Rough figures, taken from calculations and perturbed at random.

In the case of Sc on Hf's site next to Y on Zr's site in HfZrO4 (Pc, an ordered alloy), the binding energy E$_b$ (energy released on pairing) for Sc$_\text{Hf}^{1-}$ + Y$_\text{Zr}^{1-}$ ⇌ (Sc$_\text{Hf}$–Y$_\text{Zr}$)$^{2-}$ from approximate HSE06 is about 0.03 eV.
We consider the N$_\text{O}$–N$_\text{O}$ pair in monoclinic hafnium oxide (P2$_1$/c), for which the approximate PBE0 (2+/1+) double donor level above the valence band is 2.28 eV.
As for Ni hopping between interstitial positions in alumina (C2/m, θ-phase, charge state +2, unpaired electrons: 2), the migration barrier E$_m$ in the [0 1 0] direction with approximate r2SCAN comes out at about 0.54 eV.
Modelling the CuZn(110)–TiS$_3$ monolayer interface with approximate r²SCAN+rVV10, one finds that the unrelaxed work of adhesion is 0.95 J/m^2.
Note that the approximate HSE06 segregation energy from bulk In$_{0.5}$Al$_{0.5}$P for substitutional S on the P site at the In$_{0.5}$Al$_{0.5}$P/In$_{0.5}$Ga$_{0.5}$P(001) interface (impurity sheet density 1.55×10¹⁴ cm⁻²) is about 0.0 eV.
For the total energy with the impurity replacing Si in the interior of Si minus that with it at the main interface site of Se substituting for Ge or Si at the Ge/Si(110) heterointerface (impurity sheet density 1.59×10¹⁴ cm⁻²), approximate HSE06 yields about 0.18 eV.
Evaluating the migration barrier in the (0 0 1) plane for Cr migration by the interstitial mechanism in La2O3 (P-3m1, hexagonal, charge +3, unpaired electrons: 3) (remark: The lowest form's or the saddle's largest moves, in the smaller cell and then in HSE06, add up to over 0.8 Å, so HSE06's value is less sure) with approximate HSE06 gives about 1.40 eV.
When the F$_\text{O}$–F$_\text{i}$ pair in monoclinic zirconia (remark: F_O–F_i can rearrange into a lower defect; the host may rearrange around F_i(0); F_i can rearrange into a lower defect) is treated with approximate HSE06, the binding energy E$_b$ (energy released on pairing) for F$_\text{O}^{1+}$ + F$_\text{i}^{0}$ ⇌ (F$_\text{O}$–F$_\text{i}$)$^{1+}$ is 0.35 eV.
Note on Sb substituting for Si in plane 2 (site 1, 4 Si neighbors) at the a-Ti$_{0.50}$Si$_{0.50}$/Si interface, sample 1: shift in the Schottky barrier for electrons with approximate HSE06 with spin–orbit coupling is -0.1 eV.
With exchange and correlation described by approximate r²SCAN with HSE06 band edges, the n-type barrier height for Cr3Si on Si(110), with segregated Se (remark: this method failed its lab check) is 0.37 eV.
With the approximate HSE06 with spin–orbit coupling functional, the conduction band offset ΔE$_c$ (positive if lower in In$_{0.8125}$Al$_{0.1875}$As) for the In$_{0.8125}$Al$_{0.1875}$As/GaAs$_{0.25}$Sb$_{0.75}$ interface, pseudomorphic on InP(001) works out to about 0.59 eV.
The (1+/0) donor level above the valence band for B on Mg's site next to Sc on Mg's site in MgO (Fm-3m), according to approximate PBE0, is 6.69 eV.
For reference, the approximate r2SCAN migration barrier for 3D diffusion for migration of the Bi$_\text{Ge}$–Va$_\text{Ge}$ pair in germanium (Fd$\bar{3}$m, diamond-cubic, charge state -2, unpaired electrons: 1) (remark: At the lowest form or the saddle a carrier is only weakly bound, and spreads over much of the supercell; The program warned of excitonic_instability at the lowest form or on the highest hop, so an electronic state may not be the lowest) is about 1.45 eV.
The binding energy E$_b$ (energy released on pairing) for Fermi level at the host's own trapped hole's level that approximate HSE06 assigns to the Ga$_\text{Hf}$–N$_\text{O}$ pair in HZO (Pc, ordered mixed crystal) (remark: Ga_Hf–N_O(+6) may not be converged; the host may rearrange around Ga_Hf(+1); the host may rearrange around N_O(+7); N_O(+7) may not be converged) is about 1.74 eV.
When migration of the Nb$_\text{Cu}$–Va$_\text{Cu}$ pair in copper (Fm$\bar{3}$m, fcc) is treated with approximate r2SCAN, the E$_b$(sol–vac) (attraction positive) is 0.06 eV.
